Within ML-HSE06 hybrid DFT, a fluorine atom occupying a sulfur lattice site in strontium hafnium sulfide (#62) (remark: further charges may be stable) is found to have a (+/0) defect level above the top of the valence band of 2.31 eV.
cesium sodium scandium chloride (#225) was studied in ML-r²SCAN+rVV10, where its conduction-band effective mass equals 4.8 m_e.